Machine-learning estimates for materials that may not exist (not calculations):

Q: What does ML-r2SCAN give for intermetallic Ni3PtZn4 (P4/mmm, No. 123)?
A: The shear modulus G is 66 GPa.